Estimates, from a fitted model

# ML-estimated band gap [eV]; ML-estimated melting temperature [K]; ML-estimated static dielectric constant; ML-estimated average atomic volume [Å³]
Mn0.05Co0.95Br2: 3.68 778 5.8 25.4
Cr2Se2O7: 3.05 1259 9.3 12.35
Cu1.6Zn0.4WO5: 2.41 1454 14.2 11.67
RbSn0.97Ge0.03AsS5: 2.18 821 11.7 27.0
Ba2Cl2O: 4.85 1328 11.0 27.8
Nd0.95Pr0.05AgAs4O12: 3.57 1187 9.5 13.83
Al2Cu0.05Ni0.95O4: 3.11 2106 8.3 9.43
SmLaS3: 2.16 1934 21.1 24.0